Q: What does ML-r2SCAN with HSE06 band edges give for Li on the Mg site in magnesium molybdate (No. 12) (in the growth that favours it most) (remark: further charges may be stable)?
A: The defect formation energy at mid-gap is 0.62 eV.

Task: estimate the ML-r2SCAN+rVV10 result for a film of rhombohedral Bi(01-12) on tetragonal Ag2BaGeS4(001) (remark: this method failed a lab check).
Answer: work of separation 0.38 J/m2

Q: What does ML-r2SCAN give for Zr2Ga2C (No. 194)?
A: The average linear thermal expansion coefficient at 300 K is 8.3 ppm/°C.

Q: What does ML-r2SCAN give for PrCo2Ga (No. 10) (remark: 4f levels left out)?
A: The estimated bandgap energy is 0.00 eV.